A fitted model's guesses for real and hypothetical materials (not first-principles results)

Q: What does ML-r2SCAN give for Si0.48Ba0.34P0.18O1.75 glass (remark: a learned potential made the glass)?
A: The static dielectric constant is 8.1.